However they are worded, all statements below give machine-learned estimates of the named method's results, not calculations or measurements. Some random noise has been added.

Question: For copper(111) on K2NiF4-structured strontium orthotitanate (001) with 4.0 atoms of Cr per square nanometre between them (remark: not checked against measurements), what is the work of separation after relaxation in ML-DFT-r2SCAN? Answer: about 1.11 J/m².
In this work, the relaxed separation work (lower of the values for leaving the impurity on the film or on the substrate) for an overlayer of tungsten(110) on MnP-structured platinum silicide (111) with 9.0 atoms of H per square nanometre at the buried interface (remark: not checked against measurements) at the ML-DFT-r2SCAN level is 1.67 J/m².
The ML-DFT-r2SCAN data give the relaxed separation work (lower of the values for leaving the impurity on the film or on the substrate) for the copper(111)/orthorhombic perovskite-structured lanthanum gallate (100) boundary decorated with B at 0.55 monolayer coverage (remark: not checked against measurements) as 1.67 J/m².
Checked the ML-DFT-r2SCAN relaxed film-substrate work of separation for palladium(001) on hafnium oxide (111) (baddeleyite type) with an amount of P equivalent to 0.83 ML where the two meet (remark: not checked against measurements) and got 0.2 J/m².
ML-r²SCAN+rVV10 puts the relaxed separation energy per unit area for rock salt-structured titanium nitride (001) covered first with a sheet density of 5.6e14 N atoms per cm² and then with rhodium(111) (remark: this method has passed no lab check, and failed one on pairs that react) at about 1.9 J/m².
Within the ML-r²SCAN+rVV10 approximation, the relaxed work of adhesion for copper(001) on N-terminated tantalum nitride (10-12) (tungsten carbide type) with C at 0.14 monolayer coverage between them (remark: this method has passed no lab check, and failed one on pairs that react) takes the value about 2.09 J/m².
The relaxed film-substrate work of separation obtained with ML-DFT-r2SCAN for cobalt(0001)/SrO-terminated cubic perovskite-structured strontium titanate (001) with 5.3 C atoms per square nanometre between film and substrate (remark: not checked against measurements) is 1.3 J/m².
The table lists the ML-r²SCAN+rVV10 work of separation for an interface holding 2.2 atoms/nm² of F between silver(111) and alumina(0001) (corundum type) (remark: this method failed a lab check: a work of adhesion's change between two substrates) as 1.0 J/m².
Note that the ML-r²SCAN+rVV10 relaxed work of separation for indium(101) deposited over a sheet density of 3.5e14 Al atoms per cm² on sinoite-structured disilicon dinitride oxide (010) (remark: this method failed its lab check) is about 1.4 J/m².
What does ML-DFT-r2SCAN give for the relaxed separation energy per unit area of titanium nitride (001)/B-terminated aluminium diboride-structured magnesium diboride (0001) with Ti at an areal density of 4.1 nm^-2 between film and substrate (remark: not checked against measurements)? 1.1 J/m².
For the iridium(111)-on-monazite-structured lanthanum phosphate (001) interface carrying 8.7e14 O atoms per square centimetre (remark: not checked against measurements), the ML-DFT-r2SCAN film-substrate work of separation (including relaxation, with the impurity remaining on the surface where it is more stable) is about 0.30 J/m².
For reference, the ML-DFT-r2SCAN interfacial work of separation (both surfaces relaxed, impurity retained by the one that binds it more strongly) for the copper(001)-on-FeSi-structured cobalt monosilicide (110) interface carrying 12.9 atoms/nm² of Mn (remark: not checked against measurements) is 3.2 J/m².
The ML-r²SCAN+rVV10 work of adhesion (energy per area to part the interface into relaxed surfaces, leaving the impurity where the energy is lower) for the yttrium(0001)/anti-CdI2-structured tantalum hemicarbide (01-11) interface with 1.17 ML of Cl (remark: this method has passed no lab check, and failed one on pairs that react) is 0.9 J/m².
